Estimates, from a fitted model

For each compound: ML-estimated energy gap [eV]; ML-estimated Young's modulus [GPa]; ML-estimated bulk modulus B [gigapascals]
Sc6AgBiAs4S10 = 1.2 72 66
Ag0.3Na2.7PS2Se2 = 2.7 29 26.0
Co(CP)2 = 1.2 170 113
NbF3O = 4.7 70 34.8
Cu0.75Ag0.2Al0.04In0.96Te2 = 1.0 49 41.5
Rb2SnS3 = 2.9 20 17.9
RbSn0.91Ge0.09Br3 = 1.9 19 15.5
Ba3ZnSi2O8 = 6.0 110 94